Values estimated by a neural network.

- tetragonal Mg2Ca2GeSi in No. 99, substitutional K on the Ca site (K_Ca): ML-r2SCAN with HSE06 band edges (remark: further charges may be stable) (0/+) CTL below the CBM 0.57 eV
- triclinic InAs3O6 in No. 2, substitutional Cl on the O site (Cl_O): ML-HSE06 (remark: further charges may be stable) (0/+) CTL below the CBM 1.57 eV
- orthorhombic InLiSe2, substitutional Ge on the In site (Ge_In): ML-DD-RSH-CAM (remark: further charges may be stable) (0/+) CTL below the CBM 0.94 eV
- cubic ordered ZnTe0.25S0.75 in No. 215, substitutional Ce on the Zn site (Ce_Zn): ML-r2SCAN+rVV10 with HSE06 band edges (remark: further charges may be stable) (0/+) CTL below the CBM 0.14 eV
- TeSe2 in Pnma, F on Se's site: ML-r2SCAN with HSE06 band edges (remark: further charges may be stable) (0/+) CTL below the CBM 0.24 eV
- tetragonal magnesium indium aluminum telluride MgInAlTe4 in No. 82, antisite In on the Mg sublattice (In_Mg): ML-HSE06 (remark: further charges may be stable) (0/+) CTL below the CBM 0.41 eV
- Li2MgSiTe3Se in Cm, Pt on Mg's site: ML-HSE06 (remark: further charges may be stable) (0/+) CTL below the CBM 1.98 eV
- triclinic ruthenium phosphide RuP4 in No. 2, substitutional Se on the P site (Se_P): ML-r2SCAN with HSE06 band edges (remark: further charges may be stable) (0/+) CTL below the CBM 0.15 eV
- monoclinic Ba3Ge2As4 in No. 15, substitutional P on the As site (P_As): ML-r2SCAN+rVV10 with HSE06 band edges (remark: further charges may be stable) (0/+) CTL below the CBM 1.15 eV
- Sm3ScO6 in Cmc21, N on O's site: ML-r2SCAN with HSE06 band edges (remark: further charges may be stable; 4f levels left out) (0/+) CTL below the CBM 3.69 eV
- orthorhombic TaCsB2O6 in No. 31, substitutional Cl on the O site (Cl_O): ML-HSE06 (remark: further charges may be stable) (0/+) CTL below the CBM 0.54 eV
- cubic cadmium sulfide CdS in No. 216, interstitial H atom (H_i): ML-HSE06 (remark: further charges may be stable) (0/+) CTL below the CBM 0.01 eV
- tetragonal Ca2Ge7O16 in No. 117, substitutional La on the Ca site (La_Ca): ML-HSE06 (remark: further charges may be stable) (0/+) CTL below the CBM 0.14 eV
- CuGa2SbS2 in I-4m2, S on Sb's site: ML-HSE06 (remark: further charges may be stable) (0/+) CTL below the CBM 0.01 eV
- monoclinic Cs3YP2O8 in No. 4, substitutional N on the O site (N_O): ML-HSE06 (remark: further charges may be stable) (0/+) CTL below the CBM 4.87 eV
- La5O2NS4 in C2/m, Cl on S's site: ML-HSE06 (remark: further charges may be stable) (0/+) CTL below the CBM 0.03 eV
- monoclinic neodymium copper sulfide NdCuS2 in No. 14, interstitial Cu (Cu_i): ML-DD-RSH-CAM (remark: further charges may be stable; 4f levels left out) (0/+) CTL below the CBM 0.03 eV
- trigonal strontium magnesium telluride SrMg2Te2 in No. 164, substitutional Mn on the Mg site (Mn_Mg): ML-r2SCAN+rVV10 with HSE06 band edges (remark: further charges may be stable) (0/+) CTL below the CBM 1.71 eV
- B4As3P in Pmc21, Se on P's site: ML-HSE06 (remark: further charges may be stable) (0/+) CTL below the CBM 0.09 eV
- SrMg3TiN4 in I41/a, Hf on Mg's site: ML-r2SCAN with HSE06 band edges (remark: further charges may be stable) (0/+) CTL below the CBM 0.36 eV
- rhombohedral ordered Hf1.5Ti1.5N4 in No. 166, substitutional O on the N site (O_N): ML-r2SCAN with HSE06 band edges (remark: further charges may be stable) (0/+) CTL below the CBM 0.00 eV
- monoclinic ZnNaPO4 in No. 14, substitutional Cl on the O site (Cl_O): ML-HSE06 (remark: further charges may be stable) (0/+) CTL below the CBM 1.87 eV
- tetragonal ordered Hf0.75Ti0.25O2 in No. 121, substitutional C on the O site (C_O): ML-r2SCAN with HSE06 band edges (remark: further charges may be stable) (0/+) CTL below the CBM 2.19 eV
- V2O5 in Cmcm, Cl on O's site: ML-DD-RSH-CAM (remark: further charges may be stable) (0/+) CTL below the CBM 1.51 eV
- monoclinic GaB2N3 in No. 9, missing N atom (v_N): ML-HSE06 (remark: further charges may be stable) (0/+) CTL below the CBM 1.46 eV
- monoclinic CdCu2GeTeSe3 in No. 8, substitutional Er on the Cd site (Er_Cd): ML-r2SCAN+rVV10 with HSE06 band edges (remark: further charges may be stable; 4f levels left out) (0/+) CTL below the CBM 0.00 eV
- monoclinic rubidium gallium selenide RbGaSe3 in No. 14, substitutional O on the Se site (O_Se): ML-r2SCAN+rVV10 with HSE06 band edges (remark: further charges may be stable) (0/+) CTL below the CBM 2.36 eV
- monoclinic barium indium phosphide Ba3In2P4 in No. 15, substitutional Gd on the In site (Gd_In): ML-r2SCAN with HSE06 band edges (remark: further charges may be stable; 4f levels left out) (0/+) CTL below the CBM 1.87 eV
- rhombohedral ordered CaTe0.25S0.75 in No. 160, interstitial S (S_i): ML-r2SCAN+rVV10 with HSE06 band edges (remark: further charges may be stable) (0/+) CTL below the CBM 2.71 eV
- SiSe2 in P21/c, Br on Se's site: ML-HSE06 (remark: further charges may be stable) (0/+) CTL below the CBM 1.32 eV
- tetragonal ScAsO4 in No. 141, interstitial O (O_i): ML-r2SCAN with HSE06 band edges (remark: further charges may be stable) (0/+) CTL below the CBM 4.45 eV
- monoclinic Mg3CaGeN4 in No. 13, antisite Ca on the Mg sublattice (Ca_Mg): ML-DD-RSH-CAM (remark: further charges may be stable) (0/+) CTL below the CBM 3.04 eV